Surrogate-model predictions

{"formula": "I4/mcm Hf2Ge(211) on P-3m1 SrMg2N2(0001)", "xc": "ML-r²SCAN+rVV10", "remark": "this method failed a lab check: work of separation", "interfacial work of separation [J m⁻²]": 1.62}
{"formula": "P63/mmc MoTe2(0001) on I41/amd YPO4(100)", "xc": "ML-r²SCAN+rVV10", "interfacial work of separation [J m⁻²]": 0.38}
{"formula": "Pa-3 PdAs2(100) on P6/mmm TaB2(10-12)", "xc": "ML-r²SCAN+rVV10", "interfacial work of separation [J m⁻²]": 2.82}
{"formula": "Pm-3m HoRh(110) on P4_2/mnm MgSb2O6(001)", "xc": "ML-r²SCAN+rVV10", "remark": "this method failed a lab check: work of separation", "interfacial work of separation [J m⁻²]": 3.88}
{"formula": "P6_3/mmc Ti2AlN(0001) on I4/mcm Zr2Si(101)", "xc": "ML-r²SCAN+rVV10", "interfacial work of separation [J m⁻²]": 3.6}
{"formula": "P-6m2 TaN(10-10) on Pm-3m FeCo(110)", "xc": "ML-r²SCAN+rVV10", "interfacial work of separation [J m⁻²]": 3.04}
{"formula": "Fm-3m YPo(100) on Pnnm CaBr2(100)", "xc": "ML-r²SCAN+rVV10", "remark": "this method failed a lab check: work of separation", "interfacial work of separation [J m⁻²]": 0.35}
{"formula": "P6_3/mmc Ti3Al(10-10) on Fm-3m Ag(111)", "xc": "ML-r²SCAN+rVV10", "interfacial work of separation [J m⁻²]": 2.66}
{"formula": "Pnma PtSi(100) on I-42m Cu2ZnSiTe4(103)", "xc": "ML-r²SCAN+rVV10", "remark": "this method failed a lab check: work of separation", "interfacial work of separation [J m⁻²]": 1.23}
{"formula": "P6/mmm HfB2(11-20) on P4/nmm PrSF(001)", "xc": "ML-r²SCAN+rVV10", "remark": "this method failed a lab check: work of separation", "interfacial work of separation [J m⁻²]": 1.5}
{"formula": "Pm-3m NdZn(110) on P-31c Ti6O(0001)", "xc": "ML-r²SCAN+rVV10", "interfacial work of separation [J m⁻²]": 2.97}
{"formula": "Pnma IrGe(011) on I4_1/a BaMoO4(101)", "xc": "ML-r²SCAN+rVV10", "remark": "this method failed a lab check: work of separation", "interfacial work of separation [J m⁻²]": 0.64}
{"formula": "Ca(001) deposited on Mo2C(101)", "xc": "ML-r²SCAN+rVV10", "remark": "this method has passed no lab check, and failed one on pairs that react", "interfacial work of separation [J m⁻²]": 2.28}
{"formula": "Pnma Ru4Si3(001) on P-3m1 AgScSe2(10-10)", "xc": "ML-r²SCAN+rVV10", "remark": "this method failed a lab check: work of separation", "interfacial work of separation [J m⁻²]": 1.52}
{"formula": "I41/amd Mo2N(101) on R-3c CaCO3(10-11)", "xc": "ML-r²SCAN+rVV10", "remark": "this method failed a lab check: work of separation", "interfacial work of separation [J m⁻²]": 1.01}
{"formula": "F-43m AlSb(100) on I4/mmm Ca4As2O(001)", "xc": "ML-r²SCAN+rVV10", "interfacial work of separation [J m⁻²]": 0.99}
{"formula": "Ce(001) deposited on AlN(10−10)", "xc": "ML-r²SCAN+rVV10", "remark": "this method failed its lab check", "interfacial work of separation [J m⁻²]": 2.24}
{"formula": "Fm-3m ThSe(100) on R-3m KYS2(0001)", "xc": "ML-r²SCAN+rVV10", "remark": "this method failed a lab check: work of separation", "interfacial work of separation [J m⁻²]": 0.15}
{"formula": "I4/mmm Pt2Si(101) on I4/mcm Nb5Ge3(110)", "xc": "ML-r²SCAN+rVV10", "interfacial work of separation [J m⁻²]": 3.62}
{"formula": "Im-3m Fe(110) on Fm-3m Li2Te(110)", "xc": "ML-r²SCAN+rVV10", "remark": "this method failed a lab check: work of separation", "interfacial work of separation [J m⁻²]": 1.1}
{"formula": "Cmcm VB(010) on Pm-3m SrMg(110)", "xc": "ML-r²SCAN+rVV10", "interfacial work of separation [J m⁻²]": 2.09}
{"formula": "P6/mmm YSi2(11-20) on Fm-3m Rb2PtCl6(110)", "xc": "ML-r²SCAN+rVV10", "remark": "this method failed a lab check: work of separation", "interfacial work of separation [J m⁻²]": 0.55}
{"formula": "F-43m InP(100) on Pnma Cs2S(001)", "xc": "ML-r²SCAN+rVV10", "interfacial work of separation [J m⁻²]": 0.72}
{"formula": "P6/mmm MgB2(10-10) on Pm-3m MgPd(100)", "xc": "ML-r²SCAN+rVV10", "interfacial work of separation [J m⁻²]": 3.17}
{"formula": "P4_2/mnm V8N(100) on Fm-3m HfO2(111)", "xc": "ML-r²SCAN+rVV10", "remark": "this method failed a lab check: work of separation", "interfacial work of separation [J m⁻²]": 2.38}
{"formula": "Pm-3m TbMg(110) on P2_13 RhSi(110)", "xc": "ML-r²SCAN+rVV10", "interfacial work of separation [J m⁻²]": 2.94}
{"formula": "P63/mmc Zr(10-10) on Fm-3m RbF(100)", "xc": "ML-r²SCAN+rVV10", "remark": "this method failed a lab check: work of separation", "interfacial work of separation [J m⁻²]": 0.95}
{"formula": "P6_3/mmc Tm(0001) on Pnnm FeP2(010)", "xc": "ML-r²SCAN+rVV10", "remark": "this method failed a lab check: work of separation", "interfacial work of separation [J m⁻²]": 3.66}
{"formula": "I4/mcm Ir3Si(101) on Fm-3m Mg2Sn(110)", "xc": "ML-r²SCAN+rVV10", "remark": "this method failed a lab check: work of separation", "interfacial work of separation [J m⁻²]": 2.86}
{"formula": "Cmce Ga(111) on Im-3m Na(100)", "xc": "ML-r²SCAN+rVV10", "interfacial work of separation [J m⁻²]": 1.17}
{"formula": "Imm2 Cu2SnTe3(101) on Pmmn RuB2(001)", "xc": "ML-r²SCAN+rVV10", "interfacial work of separation [J m⁻²]": 2.39}
{"formula": "Fm-3m Cu(111) on I4/mmm Bi2O2Te(112)", "xc": "ML-r²SCAN+rVV10", "remark": "this method failed a lab check: work of separation", "interfacial work of separation [J m⁻²]": 1.25}